Surrogate-model predictions for materials that may not exist (not simulated directly).

According to ML-r2SCAN meta-GGA, a single S ↔ Ba site swap in BaHfS₃ (Pnma, orthorhombic) (charge: 0) has an energy to exchange two nearby atoms of 5.34 eV.